# A fitted model's guesses for materials that may not exist

[ML-r2SCAN+rVV10] ordered Ba0.5Ca0.5As (space group P-62m, #189): estimated electronic band gap = 0.26 eV
[ML-DFT-r2SCAN] RbNa2RhH6 (space group P-3m1, #164): hole eff. mass = 25.2 m0
[ML-RPBE] Mg3GaPd6Pt2 (space group I4/mmm), (112) surface: S adsorption energy (RPBE) = -1.31 eV
[ML-r2SCAN+rVV10] Sb–Te–Se glass (46 at.% Sb, 32 at.% Te and 22 at.% Se) (remark: a learned potential made the glass): density ρ = 5.70 g cm⁻³
[ML-r2SCAN+rVV10] ML SnO/CuZn(110): energy per unit area to separate the interface into unrelaxed slabs = 0.91 J/m²
[ML-DFT-r2SCAN] Cl2Sn3Ga4In (space group P-4m2): estimated electronic band gap = 0.00 eV
[ML-DFT-r2SCAN] Mg3MnRh2In3 (space group P-62m, #189): formation enthalpy = -0.31 eV atom⁻¹
[ML-DFT-r2SCAN] Co4VFe5 (space group P4/mmm, #123): incompressibility = 189 GPa
[ML-r2SCAN+rVV10 with HSE06 band edges] NaInSe2(10-14) (R-3m)/CaAl4O7(100) (C2/c) heterojunction: valence band offset of NaInSe2 with respect to CaAl4O7 = 1.96 eV
[ML-DFT-HSE06] Pt3P2O8 (space group P-3m1, #164), native O interstitial (remark: further charges may be stable): (0/-) charge transition level above the VBM = 1.15 eV
[ML-r2SCAN+rVV10] Fm-3m Pt(100) on P213 CoSi(110) (remark: this method failed a lab check): separation work = 4.62 J/m²
[ML-r2SCAN+rVV10 with HSE06 band edges] LaPO4(001)–Pt(111) interface: barrier height Φ_Bn = 4.23 eV
[ML-r2SCAN+rVV10] lithium hexahydroxyplatinate (Li2Pt(OH)6) (space group P-3, #147): m_e* = 1.70 m0
[ML-r2SCAN with HSE06 band edges] YGa6/GaN(0001) (remark: this method failed a lab check): barrier height Φ_Bn = 0.87 eV
[ML-r2SCAN+rVV10 with HSE06 band edges] Fm-3m TiN(100) on I-42d ZnSnP2(101) (remark: this method failed a lab check): barrier height Φ_Bn = 0.92 eV
[ML-DFT-HSE06] Sr6ScLu(BO3)6 (space group R-3, #148): electronic contribution to the dielectric constant = 2.97
[ML-r2SCAN with HSE06 band edges] Y5Sn3/4H-SiC(0001) (remark: this method failed a lab check): barrier height Φ_Bn = 1.10 eV
[ML-DFT-r2SCAN] Cs4Bi3Sb9O20 (space group Aem2, #39): hole eff. mass = 2.96 m0
[ML-DFT-r2SCAN] Ti9Mo4As (space group P63/mmc): incompressibility = 155 GPa
[ML-DFT-HSE06] diarsenic trioxide (As2O3) (space group Fdd2, #43), N-on-O substitution (remark: further charges may be stable): (0/-) charge transition level above the VBM = 1.43 eV
[ML-DFT-r2SCAN] MgFeTe2(1 1 2) surface (space group P-4m2, #115): ionisation energy = 5.11 eV
[ML-DFT-r2SCAN] Ho/6H-SiC(000-1): interface energy E_int = 0.82 J/m²
[ML-DFT-r2SCAN] Sr2CaSi2As (space group P-3, #147): ω_p = 1.83 eV
[ML-r2SCAN+rVV10 with HSE06 band edges] ThO2(111)–Sb(0001) interface: barrier height Φ_Bn = 3.39 eV